Surrogate-model predictions for real and hypothetical materials:

ML-r2SCAN gives Mo2Ru3Zn [P4/mmm] a plasma frequency of 5.76 eV.